Machine-learning estimates, not calculations

surrogate HSE gives a W-on-Hf substitution paired with a B-on-Hf substitution in orthorhombic HfO₂ (hafnium oxide) [Pca2₁, no. 29] a binding energy (positive if they attract) (Fermi level at mid-gap) of 1.02 eV.

ML-predicted HSE gives a Sr-on-O antisite defect paired with a Li-on-Sr substitution in tetragonal strontium titanate [I4/mcm, no. 140] a binding energy (positive if they attract) (Li_Sr(-1) + Sr_O(+5) → Li_Sr–Sr_O(+4)) of 1.79 eV.

ML-estimated HSE gives Na in an interstitial position paired with a Te-on-S substitution in 2H-tungsten disulfide [P6₃/mmc, no. 194] a binding energy (positive if they attract) (between neutral defects) of -0.04 eV.

ML-HSE gives a Cu-on-Al substitution paired with a Be-on-Al substitution in θ-alumina [C2/m, no. 12] a binding energy (positive if they attract) (between neutral defects) of 0.44 eV.

surrogate HSE predicts that Mn on Zr's site next to Sb on Zr's site in HfZrO4 [Pc] (an ordered alloy) has a binding energy (positive if they attract) (between neutral defects) of 2.59 eV.

ML-predicted HSE predicts that a Ge-on-Sn substitution paired with a Ca-on-Sn substitution in cassiterite (tin dioxide) has a binding energy (positive if they attract) (Ca_Sn(-2) + Ge_Sn(0) → Ca_Sn–Ge_Sn(-2)) of 0.18 eV.

ML-estimated HSE gives Zr on Y's site next to interstitial K in cubic Y2O3 [Ia-3] a binding energy (positive if they attract) (Fermi level at the conduction band's bottom) of 0.25 eV.

ML-HSE gives a Ti vacancy paired with a Sc-on-Ti substitution in rutile (titanium dioxide) a binding energy (positive if they attract) (Fermi level at mid-gap) of -0.29 eV.